## Sr2ZnN2 [I4/mmm], Rh on Zn's site
ML-HSE06 results
remark: further charges may be stable
transition level above valence band (+1/0): 0.7 eV